Approximate values from a learned model (not simulated directly)

ML-HSE06 gives orthorhombic HgZn3S4 in Pmn2_1, #31 an electronic part of the relative permittivity (εel) of 5.6. ML-r2SCAN+U and HSE06 predicts that NbCr2S4 in P1 has a total (electronic + ionic) dielectric constant of 15. ML-r2SCAN+rVV10 predicts that 1L PtS2 supported on Mo(110) has an unrelaxed work of separation W_sep of 2.3 J/m^2. ML-r2SCAN+D4 predicts that monoclinic KNbSe3 in P2_1/c, #14 has a formation enthalpy of -1.1 eV atom⁻¹. ML-r2SCAN predicts that the (110) surface of MgCoRuSn in F-43m has a work function of 4.3 eV. ML-r2SCAN+rVV10 with HSE06 band edges predicts that a film of Rh(111) on Ti-ended CaTiO3(010) (orthorhombic perovskite type) has an n-type Schottky barrier height of 0.8 eV. ML-r2SCAN gives orthorhombic Ca3Ta2O8 in Cmce, #64 (remark: without LO-TO splitting) a highest optical phonon frequency at Γ of 879 cm⁻¹. ML-r2SCAN gives monoclinic Ba3MnMg2Si4O14 in Cm, #8 (calculated at 300 K) a lattice thermal conductivity κ_pure of isotopically pure material of 2.2 W/(m·K). ML-r2SCAN gives PtAl2 on a CdTe(001) substrate an interfacial energy of 0.9 J/m^2. ML-r2SCAN+rVV10 predicts that monoclinic Pd12O6BrCl11(011) surface in P2_1, #4 has an ionization potential (IP) of 6.3 eV. ML-r2SCAN gives hexagonal YInS3 in P6_3cm, #185 an average electron effective mass of 0.5 mₑ. ML-r2SCAN with HSE06 band edges gives a vacancy on the oxygen sublattice in orthorhombic calcium zirconium oxide in Pnma, #62 (at the defect's most favorable μ limit) (remark: further charges may be stable) a midgap formation energy of -1.3 eV. ML-r2SCAN+rVV10 gives monolayer phosphorene on Os(0001) an unrelaxed work of separation W_sep of 3.7 J/m^2. ML-r2SCAN with hybrid band edges predicts that the GaN–a-Sn0.8Sr0.2O1.6N0.4 interface (remark: a learned potential made the glass; this method failed a lab check) has a CBO (Sn0.8Sr0.2O1.6N0.4 relative to GaN) of -0.6 eV. ML-r2SCAN predicts that amorphous Mo59Ga41 oxide (remark: a learned potential made the glass) has a static dielectric constant of 10. ML-r2SCAN gives the a-HfO2/crystalline YZrN2 interface, with 7 O/nm² at the interface (remark: a learned potential made the glass; this method failed a lab check) an effective workfunction Φ_eff of 3.6 eV.